# Estimates from a network trained on simulations (not calculations)

tetragonal PdRhYSb (P4/nmm, tetragonal) | ML-r²SCAN | shear elastic modulus 31.6 GPa
tetragonal MoAg2S4 (I-42m, tetragonal) | ML-r²SCAN | bulk modulus 19.8 GPa
tetragonal RbCO (I4/mmm, tetragonal), B dopant on a C site | ML-r2SCAN with HSE06 band edges (remark: further charges may be stable) | charge-state transition level (0/−1) referenced to the VBM 2.24 eV
monoclinic Au2MgSrAs2 (Pm, monoclinic) | ML-r²SCAN | intraband plasma frequency 0.97 eV
tetragonal ordered Nb0.4Ta0.6 (I4/mcm, tetragonal) | ML-r2SCAN+rVV10 | predicted electronic band gap 0.00 eV
orthorhombic Sr2Ba2GeN4 (Pnma, orthorhombic) | ML-r2SCAN, without spin-orbit coupling, over all directions | electron effective mass m* 0.40 m0
Pt3Lu/a-ZrO2 interface, interfacial oxygen 7 nm⁻² | ML-r²SCAN (remark: a learned potential made the glass; this method failed a lab check) | effective workfunction Φ_eff 5.23 eV
orthorhombic ordered Zr0.25Ti0.75TeO (Pmmn, orthorhombic) | ML-r2SCAN+rVV10 | shear elastic modulus 25.7 GPa
hexagonal Sr3Te2O9 (P63/mmc, hexagonal), F dopant on an O site | ML-r2SCAN with HSE06 band edges (remark: further charges may be stable) | charge-state transition level (0/−1) referenced to the VBM 2.91 eV
monoclinic NbAuPdTe6 (P21/m, monoclinic) | ML-r²SCAN | intraband plasma frequency 1.91 eV
Ti2MnAg3RhS8 (Pmm2) | ML-r2SCAN+rVV10 | bulk modulus 73 GPa
4H-SiC with an a-GaDyO3 overlayer | ML-r2SCAN with hybrid band edges (remark: a learned potential made the glass; this method failed a lab check; 4f levels left out) | conduction band discontinuity ΔEc (positive if higher in GaDyO3) -0.29 eV
PdTe2/single-layer WSSe (Se side down) junction | ML-r2SCAN+rVV10 with HSE06 band edges (remark: this method failed a lab check) | n-type Schottky barrier 1.37 eV
trigonal SnIn4Sr (P-3m1, trigonal) | ML-r²SCAN | predicted electronic band gap 0.00 eV
triclinic C10H10Cl10Cu3Li2 (P-1, triclinic) | ML-r2SCAN+rVV10 | predicted electronic band gap 0.57 eV
triclinic IrAg4Co3Ti6Sc2C4 (P1, triclinic) | ML-r²SCAN | shear elastic modulus 72 GPa
triclinic Ti2O9N2 (P-1, triclinic) | ML-HSE06, on the structure from r2SCAN+U | HSE06 electronic dielectric constant 3.19
monoclinic Lu2ZnSiSn3O9 (P21, monoclinic) | ML-r²SCAN (remark: without LO-TO splitting) | highest phonon wavenumber at q = 0 (without LO–TO splitting) 916 cm⁻¹
tetragonal Pt5Al2GeP2 (P4/mbm, tetragonal), paired Ge-on-Al and Al-on-Ge antisites, charge: 0 | ML-r²SCAN | E_f (close antisite pair) 0.40 eV
(102)-oriented tetragonal Pt2Pd2Zr surface (I4/mmm, tetragonal) | ML-r²SCAN | vacuum work function 4.54 eV
Be(0001) in contact with Si-terminated W5Si3-type W5Si3(110) | ML-r2SCAN+rVV10 (remark: this method failed a lab check) | ideal work of separation (W_sep) 2.75 J m⁻²
orthorhombic BaSi2O2N2 (Cmc21, orthorhombic) | ML-r²SCAN | electron effective mass m* 0.67 m0
In0.25Ga0.75As0.625P0.375–In0.25Al0.75P heterointerface on GaAs(001) | ML-HSE06 with spin–orbit coupling (remark: this method failed a lab check) | conduction band discontinuity ΔEc (positive if higher in In0.25Al0.75P) -0.04 eV
AlGaN2(0001) covered by NbIr | ML-r2SCAN with HSE06 band edges (remark: this method failed a lab check) | n-type Schottky barrier 1.76 eV
amorphous zinc-arsenic-antimony-selenium (11 at.% Zn, 8 at.% As, 36 at.% Sb and 45 at.% Se) | ML-r2SCAN+rVV10 (remark: a learned potential made the glass) | energy of formation -0.20 eV/atom
bilayer GaNbS4 | ML-r2SCAN+rVV10 (remark: this method failed a lab check) | interfacial work of separation 0.288 J m⁻²
In(101) in contact with δ-MoN-type MoN(10−11) | ML-r2SCAN+rVV10 (remark: this method failed a lab check) | ideal work of separation (W_sep) 2.09 J m⁻²
triclinic In25BO39 (P1, triclinic), Cl dopant on an O site | ML-HSE06 (remark: further charges may be stable) | charge-state transition level (+1/0) referenced to the VBM 2.56 eV
amorphous Mg37Ta34Sr29 oxide | ML-HSE06 (remark: a learned potential made the glass) | predicted band gap (tail states included) 5.00 eV
amorphous antimony-selenium-sulfur (32 at.% Sb, 39 at.% Se and 29 at.% S) | ML-r2SCAN+rVV10 (remark: a learned potential made the glass) | energy of formation -0.12 eV/atom
Bi(0001)/single-layer h-BN junction | ML-r2SCAN+rVV10 | energy per unit area to separate the interface into unrelaxed slabs 0.23 J m⁻²
single-layer WS2 with an a-AlYO3 overlayer | ML-r2SCAN with hybrid band edges (remark: a learned potential made the glass; this method failed a lab check) | conduction band discontinuity ΔEc (positive if higher in AlYO3) 2.73 eV